Learned estimates of DFT results for possibly hypothetical materials.

With ML-r2SCAN+rVV10 with HSE06 band edges, we obtain for Co substituting for In in cubic In3AlAs4 (space group P-43m) (remark: further charges may be stable) an E(0/1-) - E_VBM of 0.27 eV.

Calculations on the (100) surface of Ba3Np3BiTeF19 (space group P21) with ML-r²SCAN yield an E_vac − E_VBM of 5.39 eV.